According to ML-r2SCAN+rVV10 with HSE06 band edges, BaCu2Se2(001) covered by TmMg(110) (remark: this method failed a lab check; 4f levels left out) has an electron barrier height of 0.76 eV.
According to ML-r²SCAN, the zirconia/CoTa interface, with 4.5 interfacial O atoms per nm² (remark: a learned potential made the glass; this method failed a lab check) has a WF_eff of 4.12 eV.
According to ML-r²SCAN, Y3Pd2Cu in P21/m has a resistivity ρ at 300 K of 43.2 uOhm cm.
At the ML-r2SCAN+rVV10 level, RaTh2NiAsC3 in R-3m shows an estimated energy gap of 0.00 eV.
At the ML-r2SCAN+rVV10 level, chromium(110) bonded to lithium tantalate (10−10) (lithium niobate type) (remark: this method failed a lab check) shows a work of separation W_sep of 1.78 J/m².
At the ML-HSEsol level, Rb2Mg4TeBr8 in I4/m shows an optical dielectric constant of 3.21.
At the ML-r2SCAN+rVV10 level, a nickel(111)/silver indium oxide (01-12) stack, lattice match 3 (remark: this method failed a lab check) shows a work of separation W_sep of 1.90 J/m².
According to ML-r²SCAN, Y2W5 in R-3m has a resistivity ρ at 300 K of 35.4 uOhm cm.
At the ML-r²SCAN level, a (11-23)-oriented CaSnN2 surface in R-3m shows a surface formation energy of 1.14 J/m².
At the ML-r²SCAN level, a dilute Se dopant in fcc Ga shows a dissolution energy from the elemental solute of 0.57 eV.
According to ML-HSE06+SOC, In0.3125Ga0.6875P/InAs0.25P0.75 on In0.25Al0.75As(001) (remark: this method failed a lab check) has a CBM of the second layer relative to the first layer of -0.42 eV.
At the ML-r²SCAN level, MgB2C6 in F222 shows a modulus of rigidity (G) of 97 GPa.
According to ML-r2SCAN+rVV10, FeNbS3 in P21/m has an estimated energy gap of 0.00 eV.
According to ML-r²SCAN, Bi2Ge3O9 in P63/m has a mean linear CTE at 300 K of 5.0 ×10⁻⁶ K⁻¹.
At the ML-r2SCAN+rVV10 level, AsIn2Se4 in Imma shows a plasma energy of 2.84 eV.
At the ML-r²SCAN level, crystalline Ru3La on amorphous HfO2 (remark: a learned potential made the glass) shows an unrelaxed work of separation of 2.99 J/m².